Estimates for ideal, clean interfaces

| formula | method | remark | work of separation [J/m²] |
|---|---|---|---|
| Pm$\bar{3}$m ZrIr$_3$(100)/Im$\bar{3}$m Mo(110) | surrogate r2SCAN+rVV10 | - | 5.94 |
| P4/mmm PdHg(110)/Pm$\bar{3}$m HoTl(110) | surrogate r2SCAN+rVV10 | - | 2.16 |
| P2$_1$3 PdGa(111)/Cmcm Nb$_2$B$_3$(010) | surrogate r2SCAN+rVV10 | - | 4.1 |
| Im$\bar{3}$m Cs(110)/Fm$\bar{3}$m ScN(100) | surrogate r2SCAN+rVV10 | this method failed a lab check: work of separation | 0.37 |
| Cmcm ScSi(010)/R3m RbIO$_3$(11$\bar{2}$0) | surrogate r2SCAN+rVV10 | this method failed a lab check: work of separation | 2.81 |
| Pmmn Ag$_3$Sn(021)/R$\bar{3}$m PtTe(0001) | surrogate r2SCAN+rVV10 | - | 0.87 |
| P2$_1$/m NbSe$_3$(10$\bar{1}$)/Pnma PtSi(100) | surrogate r2SCAN+rVV10 | - | 0.69 |
| Pnnm PtGe2(110) on Pa-3 PdAs2(100) | surrogate r2SCAN+rVV10 | - | 1.44 |
| P4/mmm Ba2Nb5O9(001) on Pnnm In4Se3(010) | surrogate r2SCAN+rVV10 | this method failed a lab check: work of separation | 0.58 |
| I41/amd WB(001) on P2/c InTaO4(010) | surrogate r2SCAN+rVV10 | this method failed a lab check: work of separation | 1.68 |
| P4$_2$/mnm MoO$_2$(100)/P2$_1$3 PtAl(110) | surrogate r2SCAN+rVV10 | - | 1.93 |
| Pm$\bar{3}$m Ti$_3$AlC(111)/P$\bar{3}$m1 NiTe$_2$(0001) | surrogate r2SCAN+rVV10 | - | 2.35 |
| Pnma PtSi(100)/F$\bar{4}$3m InP(100) | surrogate r2SCAN+rVV10 | this method failed a lab check: work of separation | 1.96 |
| Pm$\bar{3}$m HoHg(111)/Pm$\bar{3}$m HoMg(100) | surrogate r2SCAN+rVV10 | - | 2.32 |
| P6$_3$/mmc Tm(10$\bar{1}$1)/P6/mmm TaB$_2$(10$\bar{1}$1) | surrogate r2SCAN+rVV10 | - | 3.48 |
| P4$_2$/mnm RuO$_2$(100)/F$\bar{4}$3m ZnSe(110) | surrogate r2SCAN+rVV10 | this method failed a lab check: work of separation | 0.65 |
| TeO$_2$(101) with a Sb(0001) overlayer | surrogate r2SCAN+rVV10 | this method failed a lab check: a work of adhesion's change between two substrates | 0.24 |
| I4/mmm Cs$_2$HgO$_2$(110)/Pmc2$_1$ ScAlN$_2$(100) [wurtzite (11-20)] | surrogate r2SCAN+rVV10 | - | 1.45 |
| I4/mmm TaNi2(112) on Immm Nb3B4(001) | surrogate r2SCAN+rVV10 | - | 5.63 |
| F$\bar{4}$3m LiZnN(100)/P2$_1$/c ZrO$_2$(11$\bar{1}$) | surrogate r2SCAN+rVV10 | - | 1.01 |
| Cmcm CaAg(010) on R-3c CaCO3(21-34) | surrogate r2SCAN+rVV10 | this method failed a lab check: work of separation | 1.08 |
| Fm-3m ScS(100) on Pm-3n Nb3Sn(100) | surrogate r2SCAN+rVV10 | - | 1.95 |
| I4/mcm CoSn2(110) on C2/c CaAl4O7(100) | surrogate r2SCAN+rVV10 | this method failed a lab check: work of separation | 0.68 |
| Pbam Y$_4$C$_5$(100)/P6$_3$/mmc MoTe$_2$(0001) | surrogate r2SCAN+rVV10 | this method failed a lab check: work of separation | 0.93 |